amorphous SiO2/HfO2 with an oxide layer of 75% Lu and 25% Ag
functional: ML-DFT (r2SCAN)
remark: a learned potential made the glass; this method failed a lab check; the HfO2 is largely crystalline
ΔV_T: -0.59 V

a-SiO₂/a-HfO₂ interface with Mg–Ra oxide interlayer (cation ratio 50:50)
functional: ML-DFT (r2SCAN)
remark: a learned potential made the glass; this method failed a lab check; the HfO2 is largely crystalline
ΔV_T: -0.80 V

amorphous SiO2/HfO2 with an oxide layer of 50% Ge and 50% Pa
functional: ML-DFT (r2SCAN)
remark: a learned potential made the glass; this method failed a lab check; the HfO2 is largely crystalline
ΔV_T: -0.18 V

amorphous SiO2/HfO2 with an oxide layer of 75% Nb and 25% Na
functional: ML-DFT (r2SCAN)
remark: a learned potential made the glass; this method failed a lab check; the HfO2 is largely crystalline
ΔV_T: -0.65 V